Estimates for ideal, clean interfaces

Compound & Method & Remark & Ideal work of separation [J m⁻²] \\
\hline
LiTl(100) deposited on YB$_4$(001) & ML-r2SCAN+rVV10 & - & 2.96 \\
PrSF(001) deposited on Li$_2$Te(111) & ML-r2SCAN+rVV10 & - & 0.48 \\
NiGe(001) deposited on Sr$_2$NI(0001) & ML-r2SCAN+rVV10 & this method failed a lab check: work of separation & 0.25 \\
IrO$_2$(101) deposited on TaP(001) & ML-r2SCAN+rVV10 & - & 5.6 \\
Pm-3m MgAu(100) on Pm-3m NiAl(110) & ML-r2SCAN+rVV10 & - & 2.45 \\
Dy(0001) deposited on NiSi$_2$(110) & ML-r2SCAN+rVV10 & - & 3.37 \\
WB(001) deposited on Mn$_2$Au(001) & ML-r2SCAN+rVV10 & - & 3.73 \\
P63/mmc PtSb(10-10) on Pm-3m SrZrO3(100) & ML-r2SCAN+rVV10 & this method failed a lab check: work of separation & 0.91 \\
TiSi$_2$(010) [Cmcm] deposited on TiGe$_2$(010) & ML-r2SCAN+rVV10 & - & 2.81 \\
P-3m1 PtTe2(0001) on Pm-3m FeNi3(110) & ML-r2SCAN+rVV10 & - & 2.19 \\
CuCrO$_2$(1-102) deposited on hexagonal BN(0001) & ML-r2SCAN+rVV10 & - & 0.46 \\
TaSb$_2$(20-1) deposited on CaCl$_2$(100) & ML-r2SCAN+rVV10 & this method failed a lab check: work of separation & 0.2 \\
Ir(001) on top of antifluorite-type Na$_2$O(110) & ML-r2SCAN+rVV10 & this method failed a lab check: a work of adhesion's change between two substrates & 1.72 \\
Li$_3$N(10-10) deposited on GaS(0001) & ML-r2SCAN+rVV10 & - & 0.41 \\
BaSe$_3$(100) deposited on LiI(111) & ML-r2SCAN+rVV10 & - & 0.55 \\
P63/mmc Be(0001) on Pnma SrHfO3(010) & ML-r2SCAN+rVV10 & this method failed a lab check: work of separation & 1.21 \\
NbB(010) deposited on MnPt(001) & ML-r2SCAN+rVV10 & - & 4.1 \\
V(100) deposited on RbTmS$_2$(10-14) & ML-r2SCAN+rVV10 & this method failed a lab check: work of separation & 1.59 \\
Mg$_2$NF(001) deposited on Cu$_2$O(110) & ML-r2SCAN+rVV10 & - & 1.85 \\
YB$_{12}$(111) deposited on Co$_2$MnGa(111) & ML-r2SCAN+rVV10 & - & 5.18 \\
Pm-3m HoHg(110) on Pm-3m TbMg(111) & ML-r2SCAN+rVV10 & - & 2.14 \\
Pm-3m VIr3(110) on Pm-3m FeRh(100) & ML-r2SCAN+rVV10 & - & 5.6 \\
Ni$_3$Sn$_4$(001) deposited on PbTe(110) & ML-r2SCAN+rVV10 & this method failed a lab check: work of separation & 0.9 \\
Ga(001) deposited on KInTe$_2$(100) & ML-r2SCAN+rVV10 & this method failed a lab check: work of separation & 0.49 \\